Machine-learning estimates, not calculations

| Crystal | Method | Remark | Work of separation [J/m²] |
|---|---|---|---|
| tetragonal NbTe$_4$(100) on top of orthorhombic Ag$_2$BaSnS$_4$(001) | estimated r2SCAN+rVV10 | this method failed a lab check: work of separation | 0.44 |